## Cr4 O12 Ta1 (space group #2)
ML-r2SCAN+U results
negative ratio of transverse to axial strain: 0.203

## Mo6 N7 (space group #166)
ML-r2SCAN meta-GGA results
negative ratio of transverse to axial strain: 0.232

## Er2Mn3CrSi4 (space group Pnma)
ML-r2SCAN meta-GGA results
negative ratio of transverse to axial strain: 0.180

## As1 Ba1 Mg2 P1 (space group #82)
ML-r2SCAN meta-GGA results
negative ratio of transverse to axial strain: 0.239

## Ga3 Sc4 Ta1 (space group #25)
ML-r2SCAN meta-GGA results
negative ratio of transverse to axial strain: 0.280

## Ca7 O32 Ra1 W8 (space group #81)
ML-r2SCAN meta-GGA results
negative ratio of transverse to axial strain: 0.314

## LuTc2Ni4B2O16 (space group P42nm)
ML-r2SCAN+U results
negative ratio of transverse to axial strain: 0.310

## CrTi8 (space group I4/mmm)
ML-r2SCAN meta-GGA results
negative ratio of transverse to axial strain: 0.345

## C6 Nb4 Ni2 P2 Ti3 (space group #111)
ML-r2SCAN meta-GGA results
negative ratio of transverse to axial strain: 0.248

## Ni4ZnGeC2 (space group P-6m2)
ML-r2SCAN meta-GGA results
negative ratio of transverse to axial strain: 0.327

## N2 Te3 Y4 (space group #12)
ML-r2SCAN meta-GGA results
negative ratio of transverse to axial strain: 0.273

## Al1 Ga1 Rh2 Y4 (space group #187)
ML-r2SCAN meta-GGA results
negative ratio of transverse to axial strain: 0.368